Rough figures, taken from calculations and perturbed at random

formula  space group  case  functional  remark  result
monoclinic HfO2  -  Sn–C defect pair (Sn_Hf–C_O)  approximate DFT-HSE06  -  (4+/2+) thermodynamic transition level above the valence band edge 1.92 eV
AlN  -  Sc–Hf defect pair (Sc_Al–Hf_Al)  approximate DFT-HSE06  -  acceptor ionization energy (0/−) 5.01 eV
4H-SiC  -  F–Cl defect pair (F_i–Cl_C)  approximate DFT-HSE06  -  acceptor ionization energy (0/−) 3.04 eV
ordered Hf0.5Zr0.5O2  No. 7  Ta–N defect pair (Ta_Hf–N_O), alloy with ordered site occupancy  approximate DFT-HSE06  some electrons of N_O–Ta_Hf(-4) may be the host's own  (2−/4−) thermodynamic transition level above the valence band edge 5.44 eV
beta-Ga2O3  C2/m  Mg on Ga's site next to Zn on Ga's site  approximate DFT-HSE06  the host may rearrange around Mg_Ga–Zn_Ga(+1)  (+/0) thermodynamic transition level above the valence band edge 0.12 eV